Neural-network predictions for known or invented materials (not first-principles results).

ML-DFT (r2SCAN) predicts that amorphous HfO2 with a NbTa metal gate (remark: a learned potential made the glass; this method failed a lab check) has an effective work function of 3.74 eV. ML-r2SCAN, quasi-harmonic to first order predicts that CeNb2NiSn3Ru2 (P-42m) has a mean linear thermal expansion at 300 K by r2SCAN of 7.5 10⁻⁶/K. ML-r2SCAN with HSE06 band edges predicts that the point defect H_i in hübnerite (manganese tungstate) (remark: further charges may be stable) has a transition level above valence band (+1/0) of 2.78 eV. ML-DFT (r2SCAN) gives a VB/Si (001) stack an interface energy of 2.11 J/m². ML-DFT (r2SCAN) gives Pd4CoB (Immm) an energy of formation of -0.11 eV/atom. ML-r2SCAN+rVV10 predicts that amorphous As67Ta33 (remark: a learned potential made the glass) has a density of 8.92 g/cm³. ML-DFT (r2SCAN) gives Rb3Sc2CrS6 (C2/m) a mean electron mass of 2.31 m_e. ML-DFT (r2SCAN) gives Tb2SeTe2 (Fddd) a bulk modulus of 40.4 GPa. ML-DFT (r2SCAN) gives InGa6Cu3Ge3 (Cmc21) a bulk modulus of 76 GPa. ML-r2SCAN+rVV10 with HSE06 band edges predicts that the hexagonal V2AlC (10-10)/orthorhombic LaRhO3 (110) interface (remark: this method failed a lab check) has an electron barrier of 0.72 eV. ML-HSE06 + spin-orbit coupling gives Ga0.25In0.75As/Al0.4375Ga0.5625As0.25Sb0.75, pseudomorphic on In0.4375Al0.5625As0.5P0.5(001) (remark: this method failed a lab check) an electron barrier from the first layer into the second of 0.90 eV. an ML model of the study of a defect (r2SCAN, against HSE06's band edges, with one trapped carrier's self-interaction removed) gives the point defect Sn_Ga in Sc2Ga4Sb7N13 (Ibam) (remark: further charges may be stable) a defect's formation energy in mid-gap, under the growth that favours it of 1.13 eV. ML-r2SCAN, without spin-orbit coupling, over all directions predicts that K2Ru(SO4)2·6H2O (P21/c) has a mean electron mass of 0.83 m_e. ML-r2SCAN+rVV10 predicts that SrAs2 (P21/c) has an energy of formation of -0.91 eV/atom. ML-DFT (r2SCAN) gives amorphous SiO2/HfO2 with a mixed-oxide dipole layer (75% Ga, 25% Tc) (remark: a learned potential made the glass; this method failed a lab check; the HfO2 is largely crystalline) a threshold shift of 0.019 V. ML-r2SCAN+rVV10 predicts that In6Ga4Te25 (C2/m) has a mean electron mass of 0.59 m_e.